Estimates for ideal, clean interfaces

[surrogate r²SCAN+rVV10] orthorhombic PtSi(101) with a hexagonal Mo2GaC(0001) overlayer: interface separation energy = 4.3 J/m2
[surrogate r²SCAN+rVV10] Fd-3m Pd13Te3(100) on Pm-3m CoAl(100): interface separation energy = 4.3 J/m2
[surrogate r²SCAN+rVV10] hexagonal MnAs(10-10) with an anti-ThCr2Si2-type Gd2BiO2(101) overlayer: interface separation energy = 1.2 J/m2
[surrogate r²SCAN+rVV10] fluorite-type NiSi2(111) with a hexagonal Ru7B3(0001) overlayer: interface separation energy = 4.5 J/m2
[surrogate r²SCAN+rVV10] Fm-3m Ag(110) on Cmcm FeAl6(001): interface separation energy = 2.3 J/m2
[surrogate r²SCAN+rVV10] I41/amd Sn(101) on P6/mmm VB2(10-11): interface separation energy = 1.6 J/m2
[surrogate r²SCAN+rVV10] Pm-3n Mo3Ga(110) on P63/mmc PtSb(10-10): interface separation energy = 3.3 J/m2
[surrogate r²SCAN+rVV10] trigonal SrMg2Sb2(0001) with a cubic BaSnO3(110) overlayer: interface separation energy = 1.2 J/m2
[surrogate r²SCAN+rVV10] cubic ZrMo2(110) with a CsCl-type ThTe(110) overlayer: interface separation energy = 2.8 J/m2
[surrogate r²SCAN+rVV10] stannite Cu2CdGeTe4(001) with a cubic LaPd3(100) overlayer (remark: this method failed a lab check: work of separation): interface separation energy = 2.1 J/m2
[surrogate r²SCAN+rVV10] monoclinic Pt5Se4(001) with a fcc Au(110) overlayer: interface separation energy = 1.4 J/m2
[surrogate r²SCAN+rVV10] R-3m RbLaS2(10-11) on I-42d MgSiAs2(110): interface separation energy = 0.7 J/m2
[surrogate r²SCAN+rVV10] Pm-3m RuAl(100) on P-6m2 MoP(10-11): interface separation energy = 5.1 J/m2
[surrogate r²SCAN+rVV10] Y2Si2O7(111)/CoAl(110) interface (remark: this method failed a lab check: a work of adhesion's change between two substrates): work of interfacial separation per unit area = 1 J/m2
[surrogate r²SCAN+rVV10] tetragonal Ba3TiS5(001) with a fcc Pt(100) overlayer (remark: this method failed a lab check: work of separation): interface separation energy = 1.7 J/m2
[surrogate r²SCAN+rVV10] L21 Co2MnSn(100) with a cubic Fe3O4(100) overlayer: interface separation energy = 3.1 J/m2